Estimates, from a fitted model

For each compound: ML-estimated melting point [kelvin]; ML-estimated enthalpy of formation from the elements [eV/at.]
Mg2V = 1210 0.09
CdGaErTe = 1331 -0.75
Sm2NCl3 = 1325 -2.4
orthorhombic RbCu2Br3 (space group Cmcm, No. 63) = 605 -1.0
SeF4 = 250 -1.7
Pt2F = 1180 -0.37
HgH2 (mercury dihydride) = 302 0.26
IReO4 = 634 -1.2
Rb2PtCl4 (rubidium tetrachloroplatinate) = 777 -1.6
SiW2Cl16 = 371 -1.0
GdH6C3O9 = 673 -1.5
B3Pt2 = 1558 -0.07
In0.1Ga0.9As = 1332 -0.39
K3Sb2 = 905 -0.53
KOHfN = 1950 -2.2
NbAu5 = 1333 -0.06